Approximate values: calculated results with some random noise added.

Here the work per unit area to separate the interface into two free surfaces for Fm-3m NbC(100) on Fm-3m HfB12(100) is given by approximate r2SCAN+rVV10 as about 3.2 J m⁻².
Note that the approximate HSE06 pair binding energy for neutral defects (energy cost of separating the pair) for the Sc–W complex (Sc_Hf–W_Hf) in HfZrO4 (No. 7, ordered arrangement of the alloy atoms) is about 3.02 eV.
Method: approximate PBE0; property: pair binding energy for C_N^{-} + V_B^{0} -> (C_N-V_B)^{-} (energy cost of separating the pair); structure: the C–vacancy complex (C_N–V_B) in BN (No. 216) (remark: C_N–v_B can rearrange into a lower defect); value: 1.3 eV.
The GB segregation free energy that approximate r²SCAN assigns to S in Rh at 850 K is -1.62 eV.
The approximate r2SCAN+rVV10 with HSE06 band edges result for the valence band step from SrGd2O4 to AlInAs2 of an AlInAs2(100) [zincblende (110)]/SrGd2O4(001) junction (remark: 4f levels left out) is 2.7 eV.
The approximate HSE06 prediction for the metastable (2-/-) charge transition level above the VBM of the F–H complex (F_i–H_i) in cubic CaF2 is 5.85 eV.
For P in place of N at the interface of AlN on GaN(0001) (2.85×10¹⁴ per cm²), the approximate HSE06 solute energy within AlN referenced to that within GaN is 1.31 eV.
Entry for single-layer α-In2Se3 (tetrahedral In down) on a Re(10-10) electrode (remark: the sheet didn't stay whole): approximate r2SCAN+rVV10 unrelaxed interfacial cleavage energy = 4.59 J m⁻².
At the approximate r2SCAN+rVV10 with HSE06 band edges level, the p-type barrier height for InNbO4(110) with a TaB2(10-11) overlayer (remark: this method failed a lab check: a barrier's change between two metals on one substrate) is about 3.61 eV.
The short answer is that the approximate r2SCAN+rVV10 work per unit area to separate the interface into two free surfaces for NbTe4(100)/ThNi2(0001) is about 2.1 J m⁻².
What does approximate PBE0 give for the (2-/+) charge transition level above the VBM of the C–Si complex (C_O–Si_Hf) in ferroelectric orthorhombic HfO2? about 3.5 eV.
For a system consisting of the Mg–N complex (Mg_Ti–N_O) in anatase TiO2 (No. 141), the approximate HSE06 metastable (+/2+) charge transition level below the CBM is about 1.3 eV.
The table lists the approximate r²SCAN diffusivity activation energy E_A for vacancy-assisted diffusion of substitutional Mg on W sites in bcc W as 5.53 eV.
For the shift in band alignment of AlAs with respect to GaAs of the AlAs/GaAs(001) heterojunction with an interfacial Cl interstitial (1.56×10¹⁴ cm⁻²), approximate r²SCAN yields 0.1 eV.
